Predictions of a model fitted to DFT for known or invented materials (not first-principles results):

Compound & Space group & Theory & Remark & Result \\
\hline
Cr2PdNi3 & Pmm2 & ML-DFT (r2SCAN) & - & shear elastic modulus 80 GPa \\
BeCoCuO₃ & R3m & ML-r2SCAN+U and HSE06 & - & total (electronic + ionic) dielectric constant 8 \\
a-SrO-SiO₂-Al₂O₃ (42 mol% SiO₂ and 10.5 mol% Al₂O₃, balance SrO) & - & an ML model of a learned potential & - & density 3.5 g/cm³ \\
interface of CdMgSe (Cd fraction 0.75) with In₀.₈₇₅Ga₀.₁₂₅As₀.₆₈₇₅P₀.₃₁₂₅ (substrate: GaSb(001)) & - & ML-HSE06+SOC & this method failed a lab check & valence band discontinuity ΔEv (positive if higher in Cd₀.₇₅Mg₀.₂₅Se) -0.9 eV \\